Estimates for ideal, clean interfaces

1. La(001) on NiSi2(110) (fluorite structure): ML-estimated r2SCAN+rVV10 (remark: this method has passed no lab check, and failed one on pairs that react) ideal work of separation (W_sep) 2.75 J/m^2